A fitted model's guesses for possibly hypothetical materials.

Calculations on HfMoS3 (P-3) with ML-r2SCAN+rVV10 yield a D(E_F) of 0.243 per eV per atom.

Calculations on Sr2AgCuO4 (P4/mmm) with ML-r²SCAN yield an energy advantage of parallel spin alignment over the best alternative arrangement of -42 meV per magnetic atom.

Calculations on Hf24Os30Ga11 (I4/m) with ML-r²SCAN yield an elastic stiffness C66 of 129.1 GPa.

Calculations on O2Zn4As3Si (P-4m2) with ML-r²SCAN yield a reflectance at a wavelength of 650 nm of 26.3 %.

With ML-r²SCAN, we obtain for Sr2Cu3CoSn4 (P-4m2) a reflectance at a wavelength of 450 nm of 41.3 %.

With ML-r2SCAN+U+rVV10, we obtain for RbNaMn3Cl8 (R-3m) a phonon contribution to the Helmholtz free energy (T = 298 K) of -32 meV atom⁻¹.

Calculations on Y2PtGa8 (P4/mmm) with ML-r²SCAN yield a cohesive energy E_c of 3.89 eV/atom.

With ML-r²SCAN, we obtain for Bi2O2(SO3) (Aem2) a phonon cut-off frequency ν_max of 1097 1/cm.